At the ML-r2SCAN level, SrCd3Zr4O12 (Pnma) shows a vibrational Helmholtz energy A_vib at 200 K of 42 meV/atom.